Machine-learning estimates, not calculations

Calculations on the (Be_{Al}–Cr_{i}) defect complex in θ-Al2O3 [C2/m] with surrogate HSE06 hybrid DFT yield an association energy ((Be_{Al}-Cr_{i})[0] from Be_{Al}[-] + Cr_{i}[+], energy cost of separating the pair) of 1.15 eV.